Estimates only: a machine-learned model predicted what each named method would give, and no value below is a calculation or measurement. Some random noise has been added.

For the segregation energy for interstitial Ru at the plane of contact between NbB and Ge(111) (remark: an idealized interface), the ML-predicted r2SCAN value is -2.60 eV.
Estimated bulk-to-interface segregation energy for an interface between NbH2 and Si(110) containing interstitial W (remark: an idealized interface) (ML-predicted r2SCAN): -2.4 eV.
The entry for YGe on Si(111) with the Mo_i defect at the interface (remark: an idealized interface) records the ML-predicted r2SCAN dopant segregation energy as -0.63 eV.
For the dopant segregation energy (positive if the dopant prefers the semiconductor interior to every interface site) of Ge at a site normally held by Si at an interface site in the Nb3Ge/Si(001) stack (remark: an idealized interface), ML-predicted r2SCAN yields 0.22 eV.
With ML-predicted r2SCAN, the dopant segregation energy (positive if the dopant prefers the semiconductor interior to every interface site) for a substitutional S atom at the interface of amorphous Al0.5Ca0.5O0.91N0.23 on Si3Ge(001) (remark: an idealized interface; a learned potential made the glass) is -1.5 eV.
For the interface segregation energy for the Bi_Si substitutional defect at the junction of IrGa and SiGe(110) (remark: an idealized interface), the ML-predicted r2SCAN value is -1.2 eV.
In ML-predicted r2SCAN, the bulk-to-interface transfer energy (dopant energy at the best interface site minus that in the semiconductor) associated with a single N atom replacing Si at the plane of contact between ZrB12 and Si(110) (remark: an idealized interface) is -1.9 eV.
Property: best-site segregation energy; system: interstitial Na at the interface of Zr2Si on SiGe(110) (remark: an idealized interface); ML-predicted r2SCAN value: -1.00 eV.
The short answer is that the ML-predicted r2SCAN segregation energy (minimum dopant energy over interface sites minus its energy within the semiconductor) for the H interstitial sitting between the Ta5Si3 film and the Si(111) surface (remark: an idealized interface) is -1.29 eV.
Modelling an extra Ti atom between lattice sites at the boundary between Si(110) and a film of WB (remark: an idealized interface) with ML-predicted r2SCAN, one finds that the best-site segregation energy is about -2.7 eV.
The ML-predicted r2SCAN prediction for the minimum segregation energy (interface minus semiconductor interior, at the most favourable site) of an interstitial Pd atom at the plane of contact between Lu3Si5 and Si(111) (remark: an idealized interface) is -0.91 eV.
This section concerns the amorphous Tb2O3/Si(001) heterointerface hosting the Al interstitial (remark: an idealized interface; a learned potential made the glass), whose segregation energy (final minus initial energy as the dopant leaves the semiconductor interior for the best interface site) in ML-predicted r2SCAN is -3.8 eV.
Evaluating the dopant segregation energy (best interface site relative to the semiconductor interior, negative if the interface is preferred) for the Mo_i defect placed at the YSi (CrB type)-on-SiGe(001) interface (remark: an idealized interface) with ML-predicted r2SCAN gives -3.0 eV.
With exchange and correlation described by ML-predicted r2SCAN, the interface segregation energy (referenced to the dopant inside the semiconductor, negative if the best interface site attracts it) for the Ga_Si substitutional defect sitting between the ScAg film and the Si(110) surface (remark: an idealized interface) is about -0.8 eV.
Turning to Sn substituting for Si at an interface site in the IrSn2 (relaxed from COD 9009019)/Si(110) stack (remark: an idealized interface), the ML-predicted r2SCAN segregation energy (final minus initial energy as the dopant leaves the semiconductor interior for the best interface site) amounts to -0.80 eV.
